{"formula": "non-crystalline Si:H (50 at.% H, 2.145 g/cm3)", "xc": "ML-r²SCAN with HSE06's shift", "remark": "a learned potential made the glass; this method failed a lab check", "refractive index at 633 nm": 3.28}
{"formula": "amorphous Si53Sr35Mo12 oxide", "xc": "ML-r²SCAN with HSE06's shift", "remark": "a learned potential made the glass; this method failed a lab check", "refractive index at 633 nm": 1.672}
{"formula": "amorphous In51W49 oxide", "xc": "ML-r²SCAN with HSE06's shift", "remark": "a learned potential made the glass; this method failed a lab check", "refractive index at 633 nm": 1.968}
{"formula": "non-crystalline In₂₇.₈Mg₇.₅Ga₃.₃La₂.₉O₅₈.₅", "xc": "ML-r²SCAN with HSE06's shift", "remark": "a learned potential made the glass; this method failed a lab check", "refractive index at 633 nm": 2.051}
{"formula": "non-crystalline iridium-zirconium-hydrogen (45 at.% Ir, 33 at.% Zr and 22 at.% H, 2.476 g/cm3)", "xc": "ML-r²SCAN with HSE06's shift", "remark": "a learned potential made the glass; this method failed a lab check", "refractive index at 633 nm": 2.652}
{"formula": "non-crystalline In₂₀.₉Te₇Ta₄.₈Y₄O₆₃.₃", "xc": "ML-r²SCAN with HSE06's shift", "remark": "a learned potential made the glass; this method failed a lab check", "refractive index at 633 nm": 2.083}
{"formula": "non-crystalline In₂₅.₇Al₁₁.₅Sn₂.₄O₆₀.₅", "xc": "ML-r²SCAN with HSE06's shift", "remark": "a learned potential made the glass; this method failed a lab check", "refractive index at 633 nm": 1.991}
{"formula": "amorphous S71Nb20Fe6Ta3 oxide", "xc": "ML-r²SCAN with HSE06's shift", "remark": "a learned potential made the glass; this method failed a lab check", "refractive index at 633 nm": 1.786}
{"formula": "non-crystalline Ta₁₆.₂W₁₀.₈O₇₃", "xc": "ML-r²SCAN with HSE06's shift", "remark": "a learned potential made the glass; this method failed a lab check", "refractive index at 633 nm": 2.008}
{"formula": "non-crystalline La₂₃.₅Te₁₃.₈O₆₂.₈", "xc": "ML-r²SCAN with HSE06's shift", "remark": "a learned potential made the glass; this method failed a lab check", "refractive index at 633 nm": 2.054}
{"formula": "a-SiO2-Ga2O3 (molar ratio 92.5:7.5)", "xc": "ML-r²SCAN with HSE06's shift", "remark": "a learned potential made the glass; this method failed a lab check", "refractive index at 633 nm": 1.493}
{"formula": "non-crystalline Ga₂₉.₈Sn₅.₆Zn₄.₄O₆₀.₂", "xc": "ML-r²SCAN with HSE06's shift", "remark": "a learned potential made the glass; this method failed a lab check", "refractive index at 633 nm": 1.936}
{"formula": "non-crystalline In₂₂.₆Ge₉.₃Si₅.₂O₆₂.₉", "xc": "ML-r²SCAN with HSE06's shift", "remark": "a learned potential made the glass; this method failed a lab check", "refractive index at 633 nm": 1.927}
{"formula": "non-crystalline Si₂₇.₉B₁₀.₈O₃₉.₈N₂₁.₄", "xc": "ML-r²SCAN with HSE06's shift", "remark": "a learned potential made the glass; this method failed a lab check", "refractive index at 633 nm": 1.639}
{"formula": "amorphous Hf77Al13Ti10 oxide", "xc": "ML-r²SCAN with HSE06's shift", "remark": "a learned potential made the glass; this method failed a lab check", "refractive index at 633 nm": 2.081}
{"formula": "non-crystalline Hf₁₉.₁Si₁₇.₆O₄₃N₂₀.₃", "xc": "ML-r²SCAN with HSE06's shift", "remark": "a learned potential made the glass; this method failed a lab check", "refractive index at 633 nm": 2.030}
{"formula": "non-crystalline Al₂₄.₁Sr₁₄.₈Si₃.₄O₅₇.₇", "xc": "ML-r²SCAN with HSE06's shift", "remark": "a learned potential made the glass; this method failed a lab check", "refractive index at 633 nm": 1.665}
{"formula": "amorphous Al75Ta21Ti4 oxide", "xc": "ML-r²SCAN with HSE06's shift", "remark": "a learned potential made the glass; this method failed a lab check", "refractive index at 633 nm": 1.827}
{"formula": "amorphous Ti60B40 oxide", "xc": "ML-r²SCAN with HSE06's shift", "remark": "a learned potential made the glass; this method failed a lab check", "refractive index at 633 nm": 2.087}
{"formula": "non-crystalline Nb₁₈.₈Lu₁₃.₆O₆₇.₅", "xc": "ML-r²SCAN with HSE06's shift", "remark": "a learned potential made the glass; this method failed a lab check", "refractive index at 633 nm": 2.097}
{"formula": "amorphous In53Ag47 oxide", "xc": "ML-r²SCAN with HSE06's shift", "remark": "a learned potential made the glass; this method failed a lab check", "refractive index at 633 nm": 2.300}
{"formula": "amorphous Zr66Hf20Nb9Ti5 oxide", "xc": "ML-r²SCAN with HSE06's shift", "remark": "a learned potential made the glass; this method failed a lab check", "refractive index at 633 nm": 2.196}
{"formula": "non-crystalline La₂₇.₂Mg₁₆O₅₆.₈", "xc": "ML-r²SCAN with HSE06's shift", "remark": "a learned potential made the glass; this method failed a lab check", "refractive index at 633 nm": 2.003}
{"formula": "amorphous Al52Zr42Ta6 oxide", "xc": "ML-r²SCAN with HSE06's shift", "remark": "a learned potential made the glass; this method failed a lab check", "refractive index at 633 nm": 1.958}
{"formula": "amorphous Ta66C12H13O9 at 2.380 g/cm³", "xc": "ML-r²SCAN with HSE06's shift", "remark": "a learned potential made the glass; this method failed a lab check", "refractive index at 633 nm": 2.74}
{"formula": "non-crystalline La₃₂.₁Si₁₀.₇O₃₂.₆N₂₄.₆", "xc": "ML-r²SCAN with HSE06's shift", "remark": "a learned potential made the glass; this method failed a lab check", "refractive index at 633 nm": 2.259}
{"formula": "amorphous Hf97Y3 oxide", "xc": "ML-r²SCAN with HSE06's shift", "remark": "a learned potential made the glass; this method failed a lab check", "refractive index at 633 nm": 2.094}
{"formula": "amorphous S64Ge28P8 oxide", "xc": "ML-r²SCAN with HSE06's shift", "remark": "a learned potential made the glass; this method failed a lab check", "refractive index at 633 nm": 1.617}
{"formula": "amorphous Zn77Se23 oxide", "xc": "ML-r²SCAN with HSE06's shift", "remark": "a learned potential made the glass; this method failed a lab check", "refractive index at 633 nm": 1.960}
{"formula": "non-crystalline Zr₂₀Si₁₀.₂La₃.₇O₆₆", "xc": "ML-r²SCAN with HSE06's shift", "remark": "a learned potential made the glass; this method failed a lab check", "refractive index at 633 nm": 1.971}
{"formula": "non-crystalline Zr₂₆.₆Hf₁₃.₇O₁₇.₉N₄₁.₈", "xc": "ML-r²SCAN with HSE06's shift", "remark": "a learned potential made the glass; this method failed a lab check", "refractive index at 633 nm": 2.70}
{"formula": "non-crystalline Si₂₅.₅Al₉.₅Ba₈.₂O₂₃.₃N₃₃.₅", "xc": "ML-r²SCAN with HSE06's shift", "remark": "a learned potential made the glass; this method failed a lab check", "refractive index at 633 nm": 1.870}